Surrogate-model predictions

orthorhombic IrSi(011)/orthorhombic Pd2B(110) stack by ML-predicted r²SCAN+rVV10 => ideal work of separation 2.55 J/m2
cubic YMg(110)/tetragonal TiH2(112) stack by ML-predicted r²SCAN+rVV10 => ideal work of separation 2.11 J/m2
tetragonal Zr5Te4(100)/orthorhombic Sr3P4(010) stack by ML-predicted r²SCAN+rVV10 (remark: this method failed a lab check: work of separation) => ideal work of separation 0.66 J/m2
P63/mmc Ru(10-11) on P6/mmm AlB2(10-11) by ML-predicted r²SCAN+rVV10 => ideal work of separation 4.24 J/m2
P42/mnm CoGa3(100) on F-43m InP(110) by ML-predicted r²SCAN+rVV10 (remark: this method failed a lab check: work of separation) => ideal work of separation 1.47 J/m2
cubic ZnGa2O4(100)/orthorhombic Pb2OClF(010) stack by ML-predicted r²SCAN+rVV10 => ideal work of separation 0.97 J/m2
orthorhombic Ag3Sn(100)/fluorite CaF2(110) stack by ML-predicted r²SCAN+rVV10 (remark: this method failed a lab check: work of separation) => ideal work of separation 0.46 J/m2
orthorhombic HfGeTe4(010)/orthorhombic BaB2Se6(001) stack by ML-predicted r²SCAN+rVV10 => ideal work of separation 0.2 J/m2
antifluorite Rh2P(110)/rhombohedral RbIO3(11-20) stack by ML-predicted r²SCAN+rVV10 (remark: this method failed a lab check: work of separation) => ideal work of separation 0.76 J/m2
Al(001) on fluorite-structured SrF2(110) by ML-predicted r²SCAN+rVV10 (remark: this method failed a lab check: a work of adhesion's change between two substrates) => ideal work of separation 0.42 J/m2
cubic ZrO2(111)/tetragonal Bi2O2Se(112) stack by ML-predicted r²SCAN+rVV10 => ideal work of separation 0.51 J/m2
A15 Nb3Au(100)/B2 TiTc(111) stack by ML-predicted r²SCAN+rVV10 => ideal work of separation 5.21 J/m2
cubic Ca(100)/hexagonal Hf(0001) stack by ML-predicted r²SCAN+rVV10 => ideal work of separation 1.86 J/m2
rhombohedral AlF3(01-12)/chalcopyrite CuBS2(101) stack by ML-predicted r²SCAN+rVV10 => ideal work of separation 0.46 J/m2
CsCl-type HoHg(100)/tetragonal MnIr(110) stack by ML-predicted r²SCAN+rVV10 => ideal work of separation 3.53 J/m2
C40 NbGe2(0001)/hexagonal YB2(10-11) stack by ML-predicted r²SCAN+rVV10 => ideal work of separation 2.63 J/m2
tetragonal SrNb4O6(001)/orthorhombic ZrGe2(001) stack by ML-predicted r²SCAN+rVV10 => ideal work of separation 1.16 J/m2
AuCu3-type TmIn3(110)/CsCl-type TbZn(110) stack by ML-predicted r²SCAN+rVV10 => ideal work of separation 2.04 J/m2
Cmcm SrSn(111) on Fm-3m Au(111) by ML-predicted r²SCAN+rVV10 => ideal work of separation 1.77 J/m2
Pm-3m NbIr3(100) on Cmcm BaPd(111) by ML-predicted r²SCAN+rVV10 => ideal work of separation 2.72 J/m2
trigonal TiTe2(0001)/monoclinic HfO2(10-1) stack by ML-predicted r²SCAN+rVV10 (remark: this method failed a lab check: work of separation) => ideal work of separation 0.38 J/m2
orthorhombic Pd7Se4(010)/rhombohedral MgAl2Se4(0001) stack by ML-predicted r²SCAN+rVV10 (remark: this method failed a lab check: work of separation) => ideal work of separation 0.57 J/m2
tetragonal Mn2Au(110)/rhombohedral PdCoO2(0001) stack by ML-predicted r²SCAN+rVV10 => ideal work of separation 4.39 J/m2
cubic ScPt3(100)/rhombohedral NaYS2(10-14) stack by ML-predicted r²SCAN+rVV10 (remark: this method failed a lab check: work of separation) => ideal work of separation 1.62 J/m2
cubic ScSb(100)/body-centered tetragonal In(001) stack by ML-predicted r²SCAN+rVV10 => ideal work of separation 0.85 J/m2
L12 NbIr3(110)/tetragonal CuBSe2(101) stack by ML-predicted r²SCAN+rVV10 (remark: this method failed a lab check: work of separation) => ideal work of separation 2.81 J/m2
rhombohedral B13C2(01-12)/trigonal BaZnO2(0001) stack by ML-predicted r²SCAN+rVV10 (remark: this method failed a lab check: work of separation) => ideal work of separation 2.3 J/m2
orthorhombic BaAg2(112)/cubic YH2(111) stack by ML-predicted r²SCAN+rVV10 => ideal work of separation 1.02 J/m2
orthorhombic Ag3Sn(001)/cubic La(100) stack by ML-predicted r²SCAN+rVV10 => ideal work of separation 2.19 J/m2
fcc Cu(100)/tetragonal NbAs(001) stack by ML-predicted r²SCAN+rVV10 => ideal work of separation 4.13 J/m2
hexagonal LaGa2(10-11)/cubic Fe(100) stack by ML-predicted r²SCAN+rVV10 => ideal work of separation 2.8 J/m2
tetragonal CaO2(001)/cubic OsSi(100) stack by ML-predicted r²SCAN+rVV10 => ideal work of separation 4.99 J/m2